A: KYTe2 has an ML-estimated band gap of 2.2 eV.
A: Cu$_4$As$_2$O$_7$ has an ML-estimated ΔH_f of -1.0 eV atom⁻¹.
A: K2RuCl6 has an ML-estimated ΔH_f of -1.4 eV atom⁻¹.
A: Eu$_{1.8}$Pr$_{0.2}$MnGe$_2$S$_6$O has an ML-estimated band gap of 2.2 eV.
A: MgSi$_3$P$_3$ has an ML-estimated direct gap of 1.8 electron-volts.
A: YbCd$_2$Zn$_2$ has an ML-estimated coefficient of thermal conductivity of 35 W/(m K).
A: TaAg$_3$Se$_4$ has an ML-estimated band gap of 1.4 eV.
A: Al$_{0.78}$Sn$_{0.22}$As has an ML-estimated highest optical mode frequency of 11.4 THz.
A: Er$_3$Si$_8$ has an ML-estimated longitudinal sound velocity of 5506 m/s.
A: La0.4Nd0.6B5.86 has an ML-estimated work function of 3.02 electronvolts.
A: KAu has an ML-estimated electron affinity E_A of 2.02 eV.
A: CaIn12O19 [P63/mmc] has an ML-estimated coefficient of thermal conductivity of 3.1 W/(m K).